These calculated values have been blurred a little, so none is exact

Al on Si's site next to Al on Si's site in 4H-SiC (P63mc) was studied in approximate hybrid DFT (HSE06), where its binding energy (energy released on pairing) for (Al_Si-Al_Si)^0 formed from Al_Si^0 + Al_Si^0 equals 0.09 eV.
A defect pair of O-site N and Hf-site Ta in ferroelectric orthorhombic HfO2 was studied in approximate hybrid DFT (HSE06) (remark: some electrons of N_O–Ta_Hf(-8) may be the host's own; N_O–Ta_Hf(-8) may not be converged; some electrons of Ta_Hf(-5) may be the host's own; Ta_Hf(-5) may not be converged), where its binding energy (energy released on pairing) for EF at the CBM equals -0.42 eV.
Within approximate hybrid DFT (HSE06), F on N's site next to Mn on Ga's site in wurtzite GaN (P63mc) is found to have a binding energy (energy released on pairing) for (F_N-Mn_Ga)^+ formed from F_N^2+ + Mn_Ga^- of 1.44 eV.
Within approximate hybrid DFT (HSE06), Se on Si's site next to Se on Si's site in diamond cubic Si (Fd-3m) is found to have a binding energy (energy released on pairing) for neutral defects of 2.28 eV.
Within approximate hybrid DFT (HSE06), a defect pair of Al-site C and Al-site Mg in α-Al2O3 (No. 167) (remark: C_Al–Mg_Al(-6) can rearrange into a lower defect; C_Al–Mg_Al(-6) has rearranged away from the named sites; the host may rearrange around C_Al–Mg_Al(-6); some electrons of C_Al–Mg_Al(-6) may be the host's own; C_Al–Mg_Al(-6) may not be converged; the host may rearrange around C_Al(-3)) is found to have a binding energy (energy released on pairing) for (C_Al-Mg_Al)^6- formed from C_Al^3- + Mg_Al^- + 2 e⁻ of -0.2 eV.
Within approximate hybrid DFT (HSE06), As on Ga's site next to Zn on Ga's site in zinc-blende GaAs (F-43m) is found to have a binding energy (energy released on pairing) for (As_Ga-Zn_Ga)^- formed from As_Ga^0 + Zn_Ga^- of 0.34 eV.
Within approximate hybrid DFT (HSE06), a defect pair of a F interstitial defect and a F interstitial defect in monoclinic ZrO2 (remark: F_i can rearrange into a lower defect) is found to have a binding energy (energy released on pairing) for EF at the CBM of -0.34 eV.
Sc on Hf's site next to Sc on Hf's site in HfZrO4 (Pc) (an ordered alloy) was studied in approximate hybrid DFT (HSE06), where its binding energy (energy released on pairing) for (Sc_Hf-Sc_Hf)^2- formed from Sc_Hf^- + Sc_Hf^- equals 0.27 eV.